ML-r2SCAN predicts that SrBi2SnO6 [R3, rhombohedral] has a conduction-band effective mass of 1.32 mₑ.